Estimated by a model fitted to DFT

We ran ML-HSE06 on Cl on N's site next to O on N's site in c-BN and found that its charge-neutral pair binding energy is 1.41 eV. We ran ML-HSE06 on a nearest-neighbor pair of Cd substituting for Ti and substitutional Ba on the Ti sublattice in antiferrodistortive SrTiO3 and found that its binding energy (Fermi level at mid-gap) is -0.22 eV. When Si on Zn's site next to a vacancy of In in crystalline InGaZnO4, with Ga and Zn ordered in rows is calculated with ML-predicted HSE06, the binding energy when E_F lies at the valence band's top is 0.46 eV. When substitutional Ta on the Hf site and the Na_Hf substitutional defect side by side in monoclinic HfO2 is calculated with surrogate HSE06, the binding energy (positive if they attract) (Na_Hf(-3) + Ta_Hf(0) → Na_Hf–Ta_Hf(-3)) is 0.21 eV. We ran surrogate HSE06 on Be at an interstitial site in the first coordination shell of the Na interstitial in alpha-quartz SiO2 [P3221] and found that its binding energy of the -1 complex is 0.68 eV. When Sb substituting for Si beside Ga in place of one Si atom in beta-Si3N4 is calculated with estimated HSE06, the equilibrium binding energy at the conduction band's bottom is -1.24 eV. When substitutional P on the O site adjacent to Nb on the Ge sublattice in α-quartz GeO2 [P3121] is calculated with estimated HSE06, the binding energy (Fermi level at mid-gap) is 0.62 eV. When Li on Ga's site next to a vacancy of Ga in wurtzite GaN [P63mc] is calculated with ML-predicted HSE06, the binding energy in the neutral charge state is 1.85 eV.